β-AlIn0.5Ga0.5O3/β-Al1.25In0.5Ga0.25O3 on β-Ga2O3(010) by an ML model of a dielectric-dependent hybrid+SOC (remark: this method failed a lab check) => valence band discontinuity ΔEv (positive if higher in β-AlIn₀.₅Ga₀.₅O₃) 0.1 eV